Estimated by a model fitted to DFT

{"formula": "Hf5Si3(10-11) deposited on Pm(0001)", "xc": "surrogate r2SCAN+rVV10", "ideal work of separation (W_sep) [J m-2]": 2.65}
{"formula": "YB2(11-20) deposited on TmAu(110)", "xc": "surrogate r2SCAN+rVV10", "ideal work of separation (W_sep) [J m-2]": 2.44}
{"formula": "V3S(110) deposited on Ag2O(100)", "xc": "surrogate r2SCAN+rVV10", "remark": "this method failed a lab check: work of separation", "ideal work of separation (W_sep) [J m-2]": 3.76}
{"formula": "Mo2N(100) deposited on CuPN2(100)", "xc": "surrogate r2SCAN+rVV10", "remark": "this method failed a lab check: work of separation", "ideal work of separation (W_sep) [J m-2]": 3.09}
{"formula": "Ta(110) deposited on CrI3(0001)", "xc": "surrogate r2SCAN+rVV10", "remark": "this method failed a lab check: work of separation", "ideal work of separation (W_sep) [J m-2]": 1.25}
{"formula": "YPt2(111) deposited on NdCd(100)", "xc": "surrogate r2SCAN+rVV10", "ideal work of separation (W_sep) [J m-2]": 3.48}
{"formula": "Pnma BaCO3(101) on I41/amd TiO2(112)", "xc": "surrogate r2SCAN+rVV10", "ideal work of separation (W_sep) [J m-2]": 0.59}
{"formula": "AgMg(110) on Al-ended Nb2AlC(0001) (211 MAX structure)", "xc": "surrogate r2SCAN+rVV10", "remark": "this method has passed no lab check, and failed one on pairs that react", "separation work [J m-2]": 2.45}
{"formula": "tetragonal MoO2(101) deposited on RbO(011)", "xc": "surrogate r2SCAN+rVV10", "remark": "this method failed a lab check: work of separation", "ideal work of separation (W_sep) [J m-2]": 0.57}
{"formula": "PaN(100) deposited on GeS(100)", "xc": "surrogate r2SCAN+rVV10", "remark": "this method failed a lab check: work of separation", "ideal work of separation (W_sep) [J m-2]": 1.65}
{"formula": "Cu2ZnGeSe4(101) deposited on CaMg2N2(10-11)", "xc": "surrogate r2SCAN+rVV10", "ideal work of separation (W_sep) [J m-2]": 0.77}
{"formula": "Be(0001) deposited on polar orthorhombic hafnia-type ZrO2(210)", "xc": "surrogate r2SCAN+rVV10", "remark": "this method failed a lab check: a work of adhesion's change between two substrates", "separation work [J m-2]": 1.19}
{"formula": "P4/mbm V3B2(201) on P4/mmm MnGa(001)", "xc": "surrogate r2SCAN+rVV10", "ideal work of separation (W_sep) [J m-2]": 4.5}
{"formula": "TiB(001) deposited on MgB2(10-10)", "xc": "surrogate r2SCAN+rVV10", "ideal work of separation (W_sep) [J m-2]": 5.92}
{"formula": "Ni2Si(001) deposited on Mg(10-11)", "xc": "surrogate r2SCAN+rVV10", "ideal work of separation (W_sep) [J m-2]": 3.14}
{"formula": "P63/mmc PdTe(10-10) on Pm-3n V3Sb(110)", "xc": "surrogate r2SCAN+rVV10", "ideal work of separation (W_sep) [J m-2]": 3.88}